Machine-learning estimates, not calculations

- rutile germanium(IV) oxide, C interstitial migration, 4+ charge state: surrogate HSE06 migration barrier 1.25 eV
- Ga2O3 [C2/m], Co migration by the interstitial mechanism, β-phase, charge +2: ML-HSE06 migration barrier 0.38 eV
- AlAs [F-43m], Se migration by the interstitial mechanism, zinc-blende, charge -2: surrogate r2SCAN migration barrier 1.22 eV
- orthorhombic disilicon dinitride oxide, Ti interstitial migration, 1+ charge state: ML-estimated r2SCAN migration barrier 0.74 eV
- zinc-blende ZnSe, P interstitial migration, 1- charge state: ML-predicted r2SCAN migration barrier 0.86 eV
- 4H-carborundum, diffusion of the Mn_Si-V_Si complex, neutral charge state: ML-HSE06 migration barrier 4.94 eV
- hexagonal boron nitride, K interstitial migration, 1+ charge state: estimated r2SCAN migration barrier 0.31 eV
- diamond-cubic carbon, Cl interstitial migration, neutral charge state: ML-r2SCAN migration barrier 1.71 eV